Cr1 Ir2 Ni1 (I4/mmm) | ML-r²SCAN | shear modulus G: 144 GPa